Machine-learning estimates:

Within ML-HSE06 hybrid DFT, the (0001) face of rhombohedral SrSiO3 (R-3m, No. 166) (from the bulk band edges) is found to have an ionization potential (IP) of 4.46 eV.

The (7 1 0) face of monoclinic Sc3Cu2CsTe6 (C2/m, No. 12) (from the bulk band edges) was studied in ML-r2SCAN+rVV10, where its ionization potential (IP) equals 4.26 eV.

Within ML-HSE06 hybrid DFT, the (110) surface of AgPb4O4F (P4/n) (from the bulk band edges) is found to have an ionization potential (IP) of 5.23 eV.

Within ML-HSE06 hybrid DFT, the (1 0 0) face of monoclinic ZnN6 (C2, No. 5) (from the bulk band edges) is found to have an ionization potential (IP) of 8.10 eV.

The (0 1 0) face of orthorhombic InCsK2Sb2 (Cmce, No. 64) (from the bulk band edges) was studied in ML-r2SCAN+rVV10, where its ionization potential (IP) equals 2.34 eV.

Within ML-r2SCAN+rVV10, the (0 1 0) face of orthorhombic In2Te2Se (Imm2, No. 44) (from the bulk band edges) is found to have an ionization potential (IP) of 5.73 eV.

The (1 1 -2) face of monoclinic Ru2Gd5O12 (C2/m, No. 12) (from the bulk band edges) was studied in ML-r2SCAN meta-GGA, where its ionization potential (IP) equals 5.42 eV.

The (1 0 1) face of orthorhombic Y3NS3 (Pnma, No. 62) (from the bulk band edges) was studied in ML-r2SCAN meta-GGA, where its ionization potential (IP) equals 5.61 eV.

The (1 0 1) face of tetragonal Cd2TeF2 (I4/mmm, No. 139) (from the bulk band edges) was studied in ML-HSE06 hybrid DFT, where its ionization potential (IP) equals 5.44 eV.

The (10-12) face of trigonal NpScLaO6 (P-31c, No. 163) (from the bulk band edges) was studied in ML-r2SCAN meta-GGA, where its ionization potential (IP) equals 6.18 eV.

Within ML-r2SCAN+rVV10, the (0 0 1) face of monoclinic PbK4O4 (P21/c, No. 14) (from the bulk band edges) is found to have an ionization potential (IP) of 3.81 eV.

Within ML-HSE06 hybrid DFT, the (0 1 0) face of orthorhombic HAsO2 (Pna21, No. 33) (from the bulk band edges) is found to have an ionization potential (IP) of 6.94 eV.

The (111) surface of Tm4Se3S3 (I213) (from the bulk band edges) was studied in ML-r2SCAN+rVV10 (remark: 4f levels left out), where its ionization potential (IP) equals 6.16 eV.

The (001) surface of LaFeO3 (Pnma) (from the bulk band edges) was studied in ML-r2SCAN+U, where its ionization potential (IP) equals 5.66 eV.

Within ML-HSE06 hybrid DFT, the (0 0 1) face of orthorhombic CaSrSi (Pnma, No. 62) (from the bulk band edges) is found to have an ionization potential (IP) of 2.58 eV.

Within ML-r2SCAN meta-GGA, the (110) surface of SrSi2O5 (Pnma) (from the bulk band edges) is found to have an ionization potential (IP) of 7.76 eV.

The (0 0 1) face of tetragonal V2MnO4 (I41/a, No. 88) (from the bulk band edges) was studied in ML-r2SCAN+U, where its ionization potential (IP) equals 4.20 eV.

Within ML-HSE06 hybrid DFT, the (1 0 -1) face of monoclinic Mg4SrO5 (P21/m, No. 11) (from the bulk band edges) is found to have an ionization potential (IP) of 5.00 eV.

Within ML-HSE06 hybrid DFT, the (0 1 0) face of orthorhombic GaSr2AsS5 (Cmc21, No. 36) (from the bulk band edges) is found to have an ionization potential (IP) of 6.27 eV.

Within ML-r2SCAN meta-GGA, the (1 0 0) face of cubic CrMn3O6 (Ia-3, No. 206) (from the bulk band edges) is found to have an ionization potential (IP) of 4.78 eV.

Within ML-r2SCAN meta-GGA, the (3 1 0) face of cubic CuGeF6 (I-43m, No. 217) (from the bulk band edges) is found to have an ionization potential (IP) of 8.98 eV.

The (0 0 1) face of monoclinic RaBaO4 (P21/m, No. 11) (from the bulk band edges) was studied in ML-r2SCAN meta-GGA, where its ionization potential (IP) equals 3.88 eV.

The (01-12) face of rhombohedral TiBaSiO5 (R-3c, No. 167) (from the bulk band edges) was studied in ML-HSE06 hybrid DFT, where its ionization potential (IP) equals 7.43 eV.

The (10-14) face of rhombohedral CaRaO2 (R-3m, No. 166) (from the bulk band edges) was studied in ML-HSE06 hybrid DFT, where its ionization potential (IP) equals 3.94 eV.

The (0001) face of trigonal Mg2HgP2 (P-3m1, No. 164) (from the bulk band edges) was studied in ML-HSE06 hybrid DFT, where its ionization potential (IP) equals 4.53 eV.

The (1 0 0) face of cubic Cr2MnSe4 (Fd-3m, No. 227) (from the bulk band edges) was studied in ML-HSE06 hybrid DFT, where its ionization potential (IP) equals 6.08 eV.

The (0001) face of rhombohedral TlBe2InO3F2 (R32, No. 155) (from the bulk band edges) was studied in ML-HSE06 hybrid DFT, where its ionization potential (IP) equals 6.31 eV.

The (0001) face of rhombohedral InAgS2 (R-3m, No. 166) (from the bulk band edges) was studied in ML-HSE06 hybrid DFT, where its ionization potential (IP) equals 5.09 eV.

Within ML-r2SCAN meta-GGA, the (0 1 0) face of monoclinic MoNiCa2O6 (P21/c, No. 14) (from the bulk band edges) is found to have an ionization potential (IP) of 6.65 eV.

The (0001) face of trigonal Cu2Mg2Sr3P4 (P-3m1, No. 164) (from the bulk band edges) was studied in ML-HSE06 hybrid DFT, where its ionization potential (IP) equals 2.90 eV.

The (1 1 -3) face of monoclinic Au3GdO6 (C2/c, No. 15) (from the bulk band edges) was studied in ML-HSE06 hybrid DFT, where its ionization potential (IP) equals 7.47 eV.

Within ML-HSE06 hybrid DFT, the (111) surface of Sr2ScO3Cl (P4/nmm) (from the bulk band edges) is found to have an ionization potential (IP) of 5.35 eV.